Values estimated by a neural network (not simulated directly).

1. Np3Fr2At3SeCl24 [P2_1, no. 4]: ML-r²SCAN+rVV10 hole mass 25.4 m_e